TiN(001) on V-ended SrVO3(001) (cubic perovskite structure); ML-r²SCAN+rVV10 (remark: this method failed a lab check); work of separation: 2.07 J/m²
Zn(0001)–MgWO4(−111) (wolframite type) interface; ML-r²SCAN+rVV10 (remark: this method failed a lab check); work of separation: 0.41 J/m²
W(110)–PdSi(011) (MnP type) interface; ML-r²SCAN+rVV10 (remark: this method failed a lab check); work of separation: 3.88 J/m²
Ru(0001)–HfSi(111) (FeB type) interface; ML-r²SCAN+rVV10 (remark: this method failed a lab check); work of separation: 4.48 J/m²
Pb(001)–TiO2-terminated SrTiO3(001) (cubic perovskite type) interface; ML-r²SCAN+rVV10 (remark: this method failed a lab check); work of separation: 0.52 J/m²
Bi(0001) on TaN-ended Ta2N(−12−11) (ε-Fe2N structure); ML-r²SCAN+rVV10 (remark: this method failed a lab check); work of separation: 1.52 J/m²
Al3Sc(111) on YPO4(100) (zircon structure); ML-r²SCAN+rVV10 (remark: this method failed a lab check); work of separation: 0.74 J/m²
Hf(0001)–BaO-terminated BaSnO3(001) (cubic perovskite type) interface; ML-r²SCAN+rVV10 (remark: this method failed a lab check); work of separation: 1.48 J/m²
Cu(001)–CaTiO3(100) (orthorhombic perovskite type) interface; ML-r²SCAN+rVV10 (remark: this method failed a lab check); work of separation: 1.05 J/m²
Al3Sc(111) on LiTaO3(11−20) (lithium niobate structure); ML-r²SCAN+rVV10 (remark: this method failed a lab check); work of separation: 1.46 J/m²
In(101)–LiAlO2(100) (γ-LiAlO2 type) interface; ML-r²SCAN+rVV10 (remark: this method failed a lab check); work of separation: 0.36 J/m²
Pd(111) on Cu2O(111) (cuprite structure); ML-r²SCAN+rVV10 (remark: this method failed a lab check); work of separation: 2.16 J/m²
RuAl(110) on Si2N2O(110) (sinoite structure); ML-r²SCAN+rVV10 (remark: this method failed a lab check); work of separation: 2.11 J/m²
CuPd(110)–Li2CO3(001) (zabuyelite type) interface; ML-r²SCAN+rVV10 (remark: this method failed a lab check); work of separation: 0.50 J/m²
V(110) on B-ended MoB2(0001) (rhombohedral MoB2 structure); ML-r²SCAN+rVV10 (remark: this method failed a lab check); work of separation: 6.01 J/m²
Cu(111)–MoSi2(001) (molybdenum disilicide type) interface; ML-r²SCAN+rVV10 (remark: this method failed a lab check); work of separation: 3.31 J/m²